Machine-learning estimates, not calculations

Fm-3m Co2MnGe(110) on P42/mnm SnO2(100)
functional: ML-estimated r2SCAN+rVV10
remark: this method failed a lab check: work of separation
work of separation: 1.89 J/m²